# Estimates from a network trained on simulations for materials that may not exist (not simulated directly)

When Sb–Se–S glass (12 at.% Sb, 77 at.% Se and 11 at.% S) is calculated with ML-r²SCAN with HSE06's shift (remark: a learned potential made the glass; this method failed a lab check), the estimated Tauc band gap is 1.3 eV.
We ran ML-r²SCAN with HSE06's shift on hafnium zirconium tellurium oxide glass (Zr/(Hf+Zr+Te) = 0.33, Te/(Hf+Zr+Te) = 0.31) (remark: a learned potential made the glass; this method failed a lab check) and found that its estimated Tauc band gap is 4.1 eV.
When Si–As–Te–S glass (21 at.% Si, 24 at.% As, 33 at.% Te and 22 at.% S) is calculated with ML-r²SCAN with HSE06's shift (remark: a learned potential made the glass; this method failed a lab check), the estimated Tauc band gap is 1.2 eV.
We ran ML-r²SCAN with HSE06's shift on YZrTiLuOx glass (Y:Zr:Ti:Lu = 57:22:13:8) (remark: a learned potential made the glass; this method failed a lab check) and found that its estimated Tauc band gap is 4.6 eV.
When amorphous Bi92B8 oxide is calculated with ML-r²SCAN with HSE06's shift (remark: a learned potential made the glass; this method failed a lab check), the estimated Tauc band gap is 3.0 eV.
We ran ML-r²SCAN with HSE06's shift on Si-Mg-O-N glass (cation ratio Si:Mg = 78:22, N/(N+O) = 0.08) (remark: a learned potential made the glass; this method failed a lab check) and found that its estimated Tauc band gap is 6.2 eV.
We ran ML-r²SCAN with HSE06's shift on amorphous Ge33As16Sb7Te44 (remark: a learned potential made the glass; this method failed a lab check) and found that its estimated Tauc band gap is 0.5 eV.
When Ge–As–Sb–Se glass (11 at.% Ge, 10 at.% As, 12 at.% Sb and 67 at.% Se) is calculated with ML-r²SCAN with HSE06's shift (remark: a learned potential made the glass; this method failed a lab check), the estimated Tauc band gap is 1.6 eV.